Surrogate-model predictions

compound, method, remark, work of interfacial separation [J m⁻²]
I4/mmm In(101) grown on Fm-3m LaH2(111), surrogate r2SCAN+rVV10, -, 1.44
P63/mmc Hf(0001) grown on P6/mmm FeSn(10-10), surrogate r2SCAN+rVV10, -, 3.17
I4/mmm In(001) on Fd-3m LuIr2(100), surrogate r2SCAN+rVV10, -, 2.7
Pm-3m Sr3SnO(100) grown on R-3m Bi2Te3(0001), surrogate r2SCAN+rVV10, this method failed a lab check: work of separation, 1.15
Pm-3m HfRu(111) grown on Pm-3m BaNbO3(111), surrogate r2SCAN+rVV10, -, 3.19
Fm-3m Rh(110) on P63/mmc Ti(10-11), surrogate r2SCAN+rVV10, -, 6.21
R32 Ni3S2(10-11) grown on Pca21 Bi2MoO6(110), surrogate r2SCAN+rVV10, this method failed a lab check: work of separation, 0.76
Fm-3m Al(111) grown on P3121 GaPO4(10-10), surrogate r2SCAN+rVV10, this method failed a lab check: work of separation, 0.79
I4/mmm TiH2(112) on Pnma YF3(010), surrogate r2SCAN+rVV10, this method failed a lab check: work of separation, 1.09
I-42m NiSi3P4(100) grown on P21/m TiS3(001), surrogate r2SCAN+rVV10, -, 0.18
I4/m Zr5Te4(110) grown on R-3 CaPdF6(01-12), surrogate r2SCAN+rVV10, this method failed a lab check: work of separation, 3.29
P63mc CdSe(11-20) on P-3m1 BaMg2As2(0001), surrogate r2SCAN+rVV10, -, 0.64
I4/mmm TiAl3(001) grown on Pm-3m LaZn(110), surrogate r2SCAN+rVV10, -, 2.53
Fm-3m ZrB12(100) grown on R-3m Bi2Te3(0001), surrogate r2SCAN+rVV10, this method failed a lab check: work of separation, 0.71
Pnma Co2Si(101) grown on Cmcm TiSi2(001), surrogate r2SCAN+rVV10, -, 4.31
Fm-3m LaMg3(100) on Cmme Pb2OClF(010), surrogate r2SCAN+rVV10, this method failed a lab check: work of separation, 0.61